Surrogate-model predictions

ML-r2SCAN run on SiO2, vacancy-assisted As on O sites (with V_O) in charge state -1, α-quartz finished: migration enthalpy = 4.67 eV
estimated HSE06 run on 4H-SiC, As on Si's site next to F on Si's site (remark: shallow levels aren't counted) finished: thermodynamic charge transition level (+3/+2) from the valence band = 0.05 eV
ML-r2SCAN run on Al2O3 (C2/m), Br_O bound to a nearest-neighbour O vacancy in charge state -1, θ-phase finished: migration barrier = 4.63 eV
surrogate HSE06 run on hafnon, HfSiO4, nearest-neighbour pair of Ti substituting for Hf and one Na atom in an interstitial position finished: E_B (neutral) = 3.98 eV